Surrogate-model predictions

2H-WSe2, In on W's site next to Nb on W's site; ML-HSE06 (remark: shallow levels aren't counted); -1/-2 level relative to the VBM: 0.68 eV